Machine-learning estimates for known or invented materials (not first-principles results)

Crystal; Theory; Remark; Result
β-Ga2O3/β-(AlxGa1−x)2O3 (x = 0.125) heterostructure (substrate: β-AlGaO3(−201)); an ML model of a dielectric-dependent hybrid with spin–orbit coupling; this method failed a lab check; conduction band step from β-Ga2O3 to β-Al0.25Ga1.75O3 0.19 eV
SrHfxGe1−xO3 (x = 0.25)/AgNbxSb1−xO3 (x = 0.75) heterostructure (substrate: SrSn0.25Ge0.75O3(001)); an ML model of a dielectric-dependent hybrid with spin–orbit coupling; this method failed a lab check; conduction band step from SrHf0.25Ge0.75O3 to AgNb0.75Sb0.25O3 -1.57 eV
PbZr0.5Hf0.5O3/Ba0.5Sr0.5ZrO3 on KNb0.5Sb0.5O3(001); an ML model of a dielectric-dependent hybrid with spin–orbit coupling; this method failed a lab check; conduction band step from PbZr0.5Hf0.5O3 to Ba0.5Sr0.5ZrO3 1.17 eV
NaTaO3/YInO3 on LaAl0.75In0.25O3(001); an ML model of a dielectric-dependent hybrid with spin–orbit coupling; this method failed a lab check; conduction band step from NaTaO3 to YInO3 1.06 eV
lead titanate/BiGaO3 heterostructure (substrate: SrHf0.25Ti0.75O3(001)); an ML model of a dielectric-dependent hybrid with spin–orbit coupling; this method failed a lab check; conduction band step from PbTiO3 to BiGaO3 0.56 eV
LaAlxSc1−xO3 (x = 0.5)/sodium niobate heterostructure (substrate: Ca0.5Pb0.5Zr0.5Hf0.5O3(001)); an ML model of a dielectric-dependent hybrid with spin–orbit coupling; this method failed a lab check; conduction band step from LaAl0.5Sc0.5O3 to NaNbO3 -2.97 eV
β-AlxIn1−xGaO3 (x = 0.5)/β-Ga2O3 heterostructure (substrate: β-Al0.75In0.5Ga0.75O3(010)); an ML model of a dielectric-dependent hybrid with spin–orbit coupling; this method failed a lab check; conduction band step from β-Al0.5In0.5GaO3 to β-Ga2O3 0.02 eV
β-Ga2O3/β-(AlxGa1−x)2O3 (x = 0.125) heterostructure (substrate: β-Al0.5In0.25Ga1.25O3(001)); an ML model of a dielectric-dependent hybrid with spin–orbit coupling; this method failed a lab check; conduction band step from β-Ga2O3 to β-Al0.25Ga1.75O3 0.18 eV
β-Al0.75Ga1.25O3/β-Al1.25In0.5Ga0.25O3 on β-In2O3(010); an ML model of a dielectric-dependent hybrid with spin–orbit coupling; this method failed a lab check; conduction band step from β-Al0.75Ga1.25O3 to β-Al1.25In0.5Ga0.25O3 -0.07 eV
SrxPb1−xZrO3 (x = 0.5)/bismuth scandate heterostructure (substrate: LaScO3(001)); an ML model of a dielectric-dependent hybrid with spin–orbit coupling; this method failed a lab check; conduction band step from Sr0.5Pb0.5ZrO3 to BiScO3 -0.87 eV
strontium titanate/LaAlxSc1−xO3 (x = 0.25) heterostructure (substrate: KTaO3(001)); an ML model of a dielectric-dependent hybrid with spin–orbit coupling; this method failed a lab check; conduction band step from SrTiO3 to LaAl0.25Sc0.75O3 2.66 eV
lanthanum scandate/LaGaxSc1−xO3 (x = 0.75) heterostructure (substrate: LaAlO3(001)); an ML model of a dielectric-dependent hybrid with spin–orbit coupling; this method failed a lab check; conduction band step from LaScO3 to LaGa0.75Sc0.25O3 0.19 eV
β-(AlxGa1−x)2O3 (x = 0.375)/β-Al0.25In0.25Ga1.5O3 heterostructure (substrate: β-Al0.5In0.5GaO3(010)); an ML model of a dielectric-dependent hybrid with spin–orbit coupling; this method failed a lab check; conduction band step from β-Al0.75Ga1.25O3 to β-Al0.25In0.25Ga1.5O3 -0.67 eV
KTaxNb1−xO3 (x = 0.5)/KxNa1−xNbO3 (x = 0.5) heterostructure (substrate: KNbO3(001)); an ML model of a dielectric-dependent hybrid with spin–orbit coupling; this method failed a lab check; conduction band step from KTa0.5Nb0.5O3 to K0.5Na0.5NbO3 -0.21 eV
Ca0.5Pb0.5Zr0.25Hf0.75O3/SrZrO3 on KTaO3(001); an ML model of a dielectric-dependent hybrid with spin–orbit coupling; this method failed a lab check; conduction band step from Ca0.5Pb0.5Zr0.25Hf0.75O3 to SrZrO3 -0.01 eV
β-Al0.25In0.25Ga1.5O3/β-(InxGa1−x)2O3 (x = 0.125) heterostructure (substrate: β-Al1.25Ga0.75O3(001)); an ML model of a dielectric-dependent hybrid with spin–orbit coupling; this method failed a lab check; conduction band step from β-Al0.25In0.25Ga1.5O3 to β-In0.25Ga1.75O3 -0.19 eV
β-Al1.5In0.25Ga0.25O3/β-(AlxGa1−x)2O3 (x = 0.625) heterostructure (substrate: β-Ga2O3(−201)); an ML model of a dielectric-dependent hybrid with spin–orbit coupling; this method failed a lab check; conduction band step from β-Al1.5In0.25Ga0.25O3 to β-Al1.25Ga0.75O3 0.00 eV
PbSnO3/KNbO3 on KTaO3(001); an ML model of a dielectric-dependent hybrid with spin–orbit coupling; this method failed a lab check; conduction band step from PbSnO3 to KNbO3 -0.68 eV
Ba0.5Sr0.5Zr0.25Sn0.75O3/lead metastannate heterostructure (substrate: SrTiO3(001)); an ML model of a dielectric-dependent hybrid with spin–orbit coupling; this method failed a lab check; conduction band step from Ba0.5Sr0.5Zr0.25Sn0.75O3 to PbSnO3 -1.17 eV
La0.5Y0.5Al0.5In0.5O3/KNbxSb1−xO3 (x = 0.75) heterostructure (substrate: NdGaO3(001)); an ML model of a dielectric-dependent hybrid with spin–orbit coupling; this method failed a lab check; conduction band step from La0.5Y0.5Al0.5In0.5O3 to KNb0.75Sb0.25O3 -3.26 eV
Ba0.5Ca0.5HfO3/K0.5Ag0.5NbO3 on NaSbO3(001); an ML model of a dielectric-dependent hybrid with spin–orbit coupling; this method failed a lab check; conduction band step from Ba0.5Ca0.5HfO3 to K0.5Ag0.5NbO3 -2.59 eV
β-Al0.75In0.5Ga0.75O3/β-(AlxGa1−x)2O3 (x = 0.125) heterostructure (substrate: β-In0.25Ga1.75O3(010)); an ML model of a dielectric-dependent hybrid with spin–orbit coupling; this method failed a lab check; conduction band step from β-Al0.75In0.5Ga0.75O3 to β-Al0.25Ga1.75O3 0.18 eV
calcium hafnate/BiAlxSc1−xO3 (x = 0.25) heterostructure (substrate: SrTiO3(001)); an ML model of a dielectric-dependent hybrid with spin–orbit coupling; this method failed a lab check; conduction band step from CaHfO3 to BiAl0.25Sc0.75O3 -2.01 eV
KTaxNb1−xO3 (x = 0.5)/potassium niobate heterostructure (substrate: LaScO3(001)); an ML model of a dielectric-dependent hybrid with spin–orbit coupling; this method failed a lab check; conduction band step from KTa0.5Nb0.5O3 to KNbO3 -0.28 eV